# Surrogate-model predictions for real and hypothetical materials

Cs<sub>4</sub>HgAs<sub>2</sub> (space group R-3m, no. 166)
functional: ML-r2SCAN+rVV10
bulk modulus under hydrostatic loading: 12 GPa

Ta<sub>3</sub>CoZn<sub>3</sub>Si<sub>2</sub> (space group P-62m, no. 189)
functional: ML-r²SCAN
bulk modulus under hydrostatic loading: 190 GPa

ordered Ba<sub>0.25</sub>Sr<sub>0.25</sub>Ca<sub>0.5</sub> (space group F-43m, no. 216)
functional: ML-r²SCAN
bulk modulus under hydrostatic loading: 14 GPa

AuMoFe2Ir2Al2 (space group P-4m2)
functional: ML-r²SCAN
bulk modulus under hydrostatic loading: 201 GPa

Ti2SnN (space group R-3m)
functional: ML-r²SCAN
bulk modulus under hydrostatic loading: 146 GPa

ordered MgInSe<sub>1.5</sub>S<sub>0.5</sub> (space group C2, no. 5)
functional: ML-r2SCAN+rVV10
bulk modulus under hydrostatic loading: 42 GPa

Nb3VN2As2 (space group P3m1)
functional: ML-r²SCAN
bulk modulus under hydrostatic loading: 208 GPa

Ga<sub>3</sub>AuSi<sub>6</sub> (space group R-3m, no. 166)
functional: ML-r²SCAN
bulk modulus under hydrostatic loading: 85 GPa

Nd2SiS5 (space group Pbam)
functional: ML-r²SCAN
bulk modulus under hydrostatic loading: 76 GPa

Na<sub>4</sub>SiO<sub>4</sub> (space group P-1, no. 2)
functional: ML-r²SCAN
bulk modulus under hydrostatic loading: 61 GPa

Ba<sub>2</sub>TaBi<sub>4</sub>Pb<sub>2</sub>S<sub>10</sub>O<sub>5</sub> (space group P-1, no. 2)
functional: ML-r²SCAN
bulk modulus under hydrostatic loading: 38 GPa

Ca2CoMn3(PO4)6 (space group P1)
functional: ML-r2SCAN+U
bulk modulus under hydrostatic loading: 106 GPa

Ba3Sc5CuNi3 (space group P3m1)
functional: ML-r²SCAN
bulk modulus under hydrostatic loading: 31 GPa

V<sub>3</sub>BN (space group Cmcm, no. 63)
functional: ML-r²SCAN
bulk modulus under hydrostatic loading: 277 GPa

Mg<sub>2</sub>Ag<sub>8</sub>Zn (space group Imm2, no. 44)
functional: ML-r²SCAN
bulk modulus under hydrostatic loading: 86 GPa

MgGdO(AsO4) (space group C2/c)
functional: ML-r²SCAN
bulk modulus under hydrostatic loading: 97 GPa

SrIr<sub>5</sub>Zn<sub>7</sub> (space group Imm2, no. 44)
functional: ML-r²SCAN
bulk modulus under hydrostatic loading: 152 GPa

SrNiRuGe<sub>2</sub> (space group I-4m2, no. 119)
functional: ML-r²SCAN
bulk modulus under hydrostatic loading: 77 GPa

Fe2PdZn (space group I4/mmm)
functional: ML-r²SCAN
bulk modulus under hydrostatic loading: 157 GPa

quaternary Heusler MnCoNiAl
functional: ML-r²SCAN
bulk modulus under hydrostatic loading: 179 GPa

LaDy2InO4 (space group P-3m1)
functional: ML-r²SCAN
bulk modulus under hydrostatic loading: 105 GPa

Ca<sub>4</sub>Ti<sub>2</sub>Ni<sub>9</sub>Pt<sub>3</sub> (space group Pmmm, no. 47)
functional: ML-r²SCAN
bulk modulus under hydrostatic loading: 120 GPa

Yb<sub>5</sub>Ta<sub>8</sub>Al<sub>34</sub>Si<sub>6</sub>Ge<sub>6</sub>Ir<sub>5</sub> (space group I-4, no. 82)
functional: ML-r²SCAN
bulk modulus under hydrostatic loading: 127 GPa

ThRu<sub>4</sub>Ga<sub>2</sub> (space group P4<sub>2</sub>/mnm, no. 136)
functional: ML-r²SCAN
bulk modulus under hydrostatic loading: 193 GPa